- BaLaMgSbO6 (Pc): ML-PBEsol+U (remark: without LO-TO splitting) highest zone-center phonon frequency 702 cm⁻¹